Calculated results with some random noise added

approximate r2SCAN run on cubic SiC (space group F-43m, No. 216), interstitial Fe (Fe_i) diffusion, 3C, neutral, unpaired electrons: 2 finished: migration barrier for 3D percolation = 3.39 eV